Approximate values from a learned model for known or invented materials

ML-r²SCAN run on titanium niobium selenide TiNb3Se2 (space group C2/m, monoclinic) finished: density of states at the Fermi level with spin-orbit coupling = 0.554 per eV per atom
ML-r²SCAN run on strontium gold indium germanide SrAuInGe2 (space group I4mm, tetragonal) finished: density of states at the Fermi level with spin-orbit coupling = 0.321 per eV per atom
ML-r²SCAN run on SrPd2In intermetallic (space group Pmmn, orthorhombic) finished: density of states at the Fermi level with spin-orbit coupling = 0.394 per eV per atom
ML-r2SCAN+U run on technetium iridium oxide TcIrO4 (space group I41md, tetragonal) finished: density of states at the Fermi level with spin-orbit coupling = 0.295 per eV per atom